ML estimates (not calculations).

Al2Bi7Cs14Ir8O48 (No. 225) by ML-r²SCAN -> MFA critical temperature T_c 118 K